Compound	Symmetry	Theory	Double refraction
AgAlBaOSe₂	Cmcm	ML-DFT-HSE06	0.128